Properties predicted by machine learning for known or invented materials (not calculations):

Compound, Functional, Interface energy [J/m²]
GaP(100) with a Zr3Cu4Si2 overlayer, ML-DFT (r2SCAN), 0.11
BAs(001) with a Pt3Ga overlayer, ML-DFT (r2SCAN), 0.44
"Si(111) with a TaNi2 overlayer, with segregated Be", ML-DFT (r2SCAN), 0.08
TiAl2 on Ga2AsP(110), ML-DFT (r2SCAN), 0.90
SiGe(100) with an Au2Bi overlayer, ML-DFT (r2SCAN), 0.38
H-terminated diamond(111) with a TiPt8 overlayer, ML-DFT (r2SCAN), 0.67
diamond(110) with a RuO2 overlayer, ML-DFT (r2SCAN), 3.04
ZnS(110) with a HfRh overlayer, ML-DFT (r2SCAN), 0.09
Si(111) with a PtSb overlayer, ML-DFT (r2SCAN), -0.14
InGaAs2(110) with a V2AlC overlayer, ML-DFT (r2SCAN), 0.69
Sm on InGaAs2(001), ML-DFT (r2SCAN), -3.65
AlGaSb2(001) with a Ru2Si overlayer, ML-DFT (r2SCAN), 0.83
Mo3Si on BeTe(110), ML-DFT (r2SCAN), 1.80
diamond(100) with an YIn3 overlayer, ML-DFT (r2SCAN), 4.01
ZnTe(110) with a LaSi overlayer, ML-DFT (r2SCAN), -0.82
In2AsP(001) with a NiAl overlayer, ML-DFT (r2SCAN), 1.19